Machine-learning estimates:

Task: estimate the ML-r²SCAN result for VB2 on InP(001).
Answer: interface energy E$_{int}$ 1.50 J/m²

Q: What does ML-r²SCAN give for the GaSb (110)/ScSb interface?
A: The interface energy E$_{int}$ is 0.61 J/m².